Properties predicted by machine learning for possibly hypothetical materials:

Within ML-r2SCAN+rVV10, tungsten dissolved at low concentration in antimony (Sb) in No. 166 is found to have a heat of solution from its element of 3.23 eV.